Machine-learning estimates, not calculations

crystal & method & remark & result \\
\hline
F-43m SiC(100)/P4/nmm NaMgAs(101) stack & surrogate r2SCAN+rVV10 & - & work of separation per unit area 2.07 J m-2 \\
I4/mmm Pt2Si(101)/P63/mmc Mg(0001) stack & surrogate r2SCAN+rVV10 & - & work of separation per unit area 2.52 J m-2 \\
Pm-3m MgPd(110)/Pnma PtSi(100) stack & surrogate r2SCAN+rVV10 & - & work of separation per unit area 2.72 J m-2 \\
F-43m AlAs(110)/Pnma Ca2SiO4(100) stack & surrogate r2SCAN+rVV10 & - & work of separation per unit area 0.7 J m-2 \\
P-62m Pt2Ge(10-10) on P4/mmm MnPt(110) & surrogate r2SCAN+rVV10 & - & work of separation per unit area 3.41 J m-2 \\
Pnma LaRhO3(100)/I4/mmm BaO2(001) stack & surrogate r2SCAN+rVV10 & - & work of separation per unit area 0.99 J m-2 \\
Ti-terminated Ti3SiC2(0001)–Au(001) interface & surrogate r2SCAN+rVV10 & this method has passed no lab check, and failed one on pairs that react & interface separation energy 4.57 J m-2 \\
Fd-3m LaNi2(110)/P42/mnm V8N(100) stack & surrogate r2SCAN+rVV10 & - & work of separation per unit area 3.69 J m-2 \\
P63/mmc InSe(0001) on P42/mnm TiO2(101) & surrogate r2SCAN+rVV10 & - & work of separation per unit area 0.26 J m-2 \\
Fm-3m PtSn2(110)/R-3 CaSnO3(10-14) stack & surrogate r2SCAN+rVV10 & this method failed a lab check: work of separation & work of separation per unit area 0.86 J m-2 \\
I4/mcm Ta2Si(101) on Pnnm NiSb2(110) & surrogate r2SCAN+rVV10 & - & work of separation per unit area 3.15 J m-2 \\
Cc Cu2SnS3(010) on Pm-3m CsBr(110) & surrogate r2SCAN+rVV10 & - & work of separation per unit area 0.43 J m-2 \\
I4mm BaSrTi2O6(110) [perovskite (100)] on Fm-3m LiCl(100) & surrogate r2SCAN+rVV10 & - & work of separation per unit area 0.48 J m-2 \\
P-3m1 Ta2C(01-11)/I-42d ZnGeAs2(101) stack & surrogate r2SCAN+rVV10 & this method failed a lab check: work of separation & work of separation per unit area 1.94 J m-2 \\
I4/mmm Ba2HfS4(001) on Cmcm CaSO4(010) & surrogate r2SCAN+rVV10 & - & work of separation per unit area 0.63 J m-2 \\
I4/mcm CuAl2(101) on Pm-3m KMgF3(100) & surrogate r2SCAN+rVV10 & this method failed a lab check: work of separation & work of separation per unit area 0.48 J m-2 \\